Within ML-r2SCAN with HSE06's shift, melt-quenched amorphous Si$_{0.67}$B$_{0.24}$Na$_{0.09}$O$_{1.74}$ (remark: a learned potential made the glass; this method failed a lab check) is found to have a predicted Tauc gap energy E$_T$ of 7.6 eV. amorphous N85Al15 oxide was studied in ML-r2SCAN with HSE06's shift (remark: a learned potential made the glass; this method failed a lab check), where its predicted Tauc gap energy E$_T$ equals 4.6 eV. melt-quenched amorphous In$_{0.32}$Se$_{0.27}$As$_{0.22}$Ta$_{0.19}$ was studied in ML-r2SCAN with HSE06's shift (remark: a learned potential made the glass; this method failed a lab check), where its predicted Tauc gap energy E$_T$ equals 1.2 eV. Within ML-r2SCAN with HSE06's shift, melt-quenched amorphous Zr$_{0.58}$Ti$_{0.27}$La$_{0.15}$O$_{1.93}$ (remark: a learned potential made the glass; this method failed a lab check) is found to have a predicted Tauc gap energy E$_T$ of 4.5 eV. Within ML-r2SCAN with HSE06's shift, amorphous Hf71Ba15Zr14 oxide (remark: a learned potential made the glass; this method failed a lab check) is found to have a predicted Tauc gap energy E$_T$ of 5.4 eV. melt-quenched amorphous Ta$_{0.47}$La$_{0.3}$Hf$_{0.17}$Al$_{0.06}$O$_{2.05}$ was studied in ML-r2SCAN with HSE06's shift (remark: a learned potential made the glass; this method failed a lab check), where its predicted Tauc gap energy E$_T$ equals 5.0 eV. Within ML-r2SCAN with HSE06's shift, amorphous Si58C42 oxynitride with 25% N (remark: a learned potential made the glass; this method failed a lab check) is found to have a predicted Tauc gap energy E$_T$ of 4.6 eV. Within ML-r2SCAN with HSE06's shift, amorphous Si45B30Al25 oxynitride with 44% N (remark: a learned potential made the glass; this method failed a lab check) is found to have a predicted Tauc gap energy E$_T$ of 5.2 eV. melt-quenched amorphous zirconium silicon aluminum oxynitride (Si/(Zr+Si+Al) = 0.32, Al/(Zr+Si+Al) = 0.11, N/(N+O) = 0.17) was studied in ML-r2SCAN with HSE06's shift (remark: a learned potential made the glass; this method failed a lab check), where its predicted Tauc gap energy E$_T$ equals 4.2 eV. Within ML-r2SCAN with HSE06's shift, melt-quenched amorphous Hf$_{0.95}$Bi$_{0.05}$O$_{1.98}$ (remark: a learned potential made the glass; this method failed a lab check) is found to have a predicted Tauc gap energy E$_T$ of 4.9 eV. melt-quenched amorphous Zn$_{0.53}$La$_{0.47}$O$_{1.23}$ was studied in ML-r2SCAN with HSE06's shift (remark: a learned potential made the glass; this method failed a lab check), where its predicted Tauc gap energy E$_T$ equals 3.8 eV. amorphous As44In11Sb3S42 was studied in ML-r2SCAN with HSE06's shift (remark: a learned potential made the glass; this method failed a lab check), where its predicted Tauc gap energy E$_T$ equals 1.3 eV.